Compound; Symmetry; System; Theory; Result
Mn2PdF6; P-31m; at 300 K; ML-r2SCAN; κL (isotopically pure) 5.3 W/mK
Mg7FeO8; P4/mmm; at 300 K; ML-r2SCAN+U; κL (isotopically pure) 28.3 W/mK
Tm2V2O7; Fd-3m; at 300 K; ML-r2SCAN+U; κL (isotopically pure) 1.92 W/mK
La4Ge4O5N6; P213; at 300 K; ML-r2SCAN; κL (isotopically pure) 1.10 W/mK
Ag48PbS23; I-4; at 300 K; ML-r2SCAN; κL (isotopically pure) 0.302 W/mK
BaRaNiO3; P-1; at 300 K; ML-r2SCAN; κL (isotopically pure) 1.55 W/mK
Gd2GeWO8; I-4; temperature: 300; ML-r2SCAN; average lattice thermal conductivity κL at 300 K without isotope scattering (Boltzmann transport equation, r2SCAN) 4.2 W/mK
Ba5AuSb3; P63/mcm; at 300 K; ML-r2SCAN; κL (isotopically pure) 0.67 W/mK
Ba2PbUO6; P1; -; ML-r2SCAN; average lattice thermal conductivity κL at 300 K without isotope scattering (Boltzmann transport equation, r2SCAN) 1.38 W/mK
ordered Tl2SiTe2.5Se0.5; P21; temperature: 300; ML-r2SCAN+rVV10; average lattice thermal conductivity κL at 300 K without isotope scattering (Boltzmann transport equation, r2SCAN) 0.240 W/mK
Ba3Sc2O5Br2; I4/mmm; -; ML-r2SCAN; average lattice thermal conductivity κL at 300 K without isotope scattering (Boltzmann transport equation, r2SCAN) 3.13 W/mK
ordered K0.5Rb0.5InTe0.5Se1.5; P-1; temperature: 300; ML-r2SCAN+rVV10; average lattice thermal conductivity κL at 300 K without isotope scattering (Boltzmann transport equation, r2SCAN) 0.54 W/mK
ScY3S6; P21/m; -; ML-r2SCAN+rVV10; average lattice thermal conductivity κL at 300 K without isotope scattering (Boltzmann transport equation, r2SCAN) 3.23 W/mK
Mg(N3)2; Fddd; at 300 K; ML-r2SCAN; κL (isotopically pure) 2.88 W/mK
C4H10N3O5P; P-1; -; ML-r2SCAN+rVV10; average lattice thermal conductivity κL at 300 K without isotope scattering (Boltzmann transport equation, r2SCAN) 1.61 W/mK
CoLa(BO3)2; P2; at 300 K; ML-r2SCAN+U; κL (isotopically pure) 5.3 W/mK
CrTiO3; R-3; at 300 K; ML-r2SCAN; κL (isotopically pure) 23.3 W/mK
Ra4InSbO8; Cmmm; at 300 K; ML-r2SCAN; κL (isotopically pure) 3.03 W/mK
Li2PrYFe2H12; I-42d; temperature: 300; ML-r2SCAN; average lattice thermal conductivity κL at 300 K without isotope scattering (Boltzmann transport equation, r2SCAN) 3.6 W/mK
RbTlSe2; I4/mcm; temperature: 300; ML-r2SCAN+rVV10; average lattice thermal conductivity κL at 300 K without isotope scattering (Boltzmann transport equation, r2SCAN) 1.16 W/mK
CdSb2; P41212; -; ML-r2SCAN+rVV10; average lattice thermal conductivity κL at 300 K without isotope scattering (Boltzmann transport equation, r2SCAN) 2.84 W/mK
MgAl2SnN4; I-42m; -; ML-r2SCAN; average lattice thermal conductivity κL at 300 K without isotope scattering (Boltzmann transport equation, r2SCAN) 74 W/mK
ZnAl2Te4; I-4; -; ML-r2SCAN+rVV10; average lattice thermal conductivity κL at 300 K without isotope scattering (Boltzmann transport equation, r2SCAN) 6.5 W/mK
La2MgO4; P21/c; temperature: 300; ML-r2SCAN; average lattice thermal conductivity κL at 300 K without isotope scattering (Boltzmann transport equation, r2SCAN) 1.96 W/mK